Surrogate-model predictions

Q: What does surrogate HSE06 give for the Sn_Hf substitutional defect with substitutional N on the O site as its nearest neighbour in HfO2 in Pca21 (remark: shallow levels aren't counted)?
A: The transition level for +5/+3 relative to the VBM is 1.04 eV.

Task: estimate the ML-HSE06 result for F on C's site next to I on Si's site in 4H-SiC.
Answer: energy lowering upon pairing, F_C(-1) + I_Si(-1) → F_C–I_Si(-2) 3.33 eV

Q: What does ML-predicted HSE06 give for the O interstitial and Sr on the Si sublattice on neighbouring sites in α-quartz SiO2 (remark: shallow levels aren't counted)?
A: The thermodynamic -1/-2 level above the valence band is 4.3 eV.

Q: What does ML-estimated HSE06 give for a complex of arsenic at a nitrogen site and substitutional carbon on the nitrogen sublattice in wurtzite AlN?
A: The binding energy of the neutral pair is 0.74 eV.

Task: estimate the ML-HSE06 result for the C_Ga-Li_i pair in wurtzite GaN (remark: shallow levels aren't counted).
Answer: transition level above valence band (+2/+1) 2.86 eV